{"formula": "Zr6PtGa", "sg": "#200", "xc": "ML-DFT-r2SCAN", "ρ(300 K) [micro-ohm cm]": 88}